Surrogate-model predictions

Within ML-r²SCAN+rVV10, P63/mmc Pt2B(10-10) on Fm-3m Li2Te(111) (remark: this method failed a lab check: work of separation) is found to have an ideal work of separation (W_sep) of 0.87 J m⁻².

LaMg2(111) [Fd-3m]/V(110) [Im-3m] was studied in ML-r²SCAN+rVV10, where its ideal work of separation (W_sep) equals 2.71 J m⁻².

Within ML-r²SCAN+rVV10, YNi2(100) [Fd-3m]/K2SnCl6(100) [Fm-3m] (remark: this method failed a lab check: work of separation) is found to have an ideal work of separation (W_sep) of 2.06 J m⁻².

Within ML-r²SCAN+rVV10, I222 Ag2BaSnS4(010) on F-43m GaP(111)A is found to have an ideal work of separation (W_sep) of 1.04 J m⁻².

Within ML-r²SCAN+rVV10, Nb(111) [Im-3m]/GaF3(0001) [R-3c] (remark: this method failed a lab check: work of separation) is found to have an ideal work of separation (W_sep) of 3.04 J m⁻².

Within ML-r²SCAN+rVV10, Rh2O3(100) [Pbcn]/SrMoO4(001) [I4_1/a] is found to have an ideal work of separation (W_sep) of 1.94 J m⁻².

Within ML-r²SCAN+rVV10, a film of Pt3Sn(111) on YOF(0001) (remark: this method failed a lab check: a work of adhesion's change between two substrates) is found to have a separation work of 0.45 J m⁻².

Cu6Sn5(001) [C2/c]/NbAs2(001) [C2/m] was studied in ML-r²SCAN+rVV10, where its ideal work of separation (W_sep) equals 2.19 J m⁻².

Within ML-r²SCAN+rVV10, ZrW2(110) [Fd-3m]/CaCN2(01-12) [R-3m] (remark: this method failed a lab check: work of separation) is found to have an ideal work of separation (W_sep) of 1.62 J m⁻².

Within ML-r²SCAN+rVV10, ScB12(110) [Fm-3m]/Zr5Te4(100) [I4/m] is found to have an ideal work of separation (W_sep) of 1.29 J m⁻².

C2/c BiVO4(110) on C2/c LaNbO4(110) was studied in ML-r²SCAN+rVV10, where its ideal work of separation (W_sep) equals 1.38 J m⁻².

NdSe2(100) [P2_1/c]/KF(100) [Fm-3m] was studied in ML-r²SCAN+rVV10, where its ideal work of separation (W_sep) equals 0.41 J m⁻².

Within ML-r²SCAN+rVV10, Pd7Se4(010) [P2_12_12]/HfH2(101) [I4/mmm] is found to have an ideal work of separation (W_sep) of 2.56 J m⁻².

Mo2GaC(0001) [P6_3/mmc]/Nb2B3(010) [Cmcm] was studied in ML-r²SCAN+rVV10, where its ideal work of separation (W_sep) equals 4.6 J m⁻².

Cu(001) on PdCoO2(01−12) (delafossite structure) was studied in ML-r²SCAN+rVV10 (remark: this method has passed no lab check, and failed one on pairs that react), where its separation work equals 2.28 J m⁻².

Within ML-r²SCAN+rVV10, CsICl2(10-11) [R-3m]/CrSi2(10-10) [P6_222] is found to have an ideal work of separation (W_sep) of 1.98 J m⁻².

NdPt2(110) [Fd-3m]/HfRu(110) [Pm-3m] was studied in ML-r²SCAN+rVV10, where its ideal work of separation (W_sep) equals 3.65 J m⁻².

TiAl3(112) [I4/mmm]/HfIr3(100) [Pm-3m] was studied in ML-r²SCAN+rVV10, where its ideal work of separation (W_sep) equals 5.5 J m⁻².

Within ML-r²SCAN+rVV10, I4/m Ti5Se4(110) on Pmmn Cu3Sn(001) is found to have an ideal work of separation (W_sep) of 1.05 J m⁻².

PtGe2(010) [Pnnm]/GaAs(110) [F-43m] was studied in ML-r²SCAN+rVV10 (remark: this method failed a lab check: work of separation), where its ideal work of separation (W_sep) equals 1.46 J m⁻².

ScPt(110) [Pm-3m]/BaAgSb(10-10) [P6_3/mmc] was studied in ML-r²SCAN+rVV10 (remark: this method failed a lab check: work of separation), where its ideal work of separation (W_sep) equals 1.17 J m⁻².

TiSi(001) [Pnma]/PdCoO2(0001) [R-3m] was studied in ML-r²SCAN+rVV10, where its ideal work of separation (W_sep) equals 4.86 J m⁻².

Within ML-r²SCAN+rVV10, RuAl(110) [Pm-3m]/GdSb(100) [Fm-3m] is found to have an ideal work of separation (W_sep) of 2.43 J m⁻².

RuAl(100) [Pm-3m]/Ti2C(111) [Fd-3m] was studied in ML-r²SCAN+rVV10, where its ideal work of separation (W_sep) equals 6.03 J m⁻².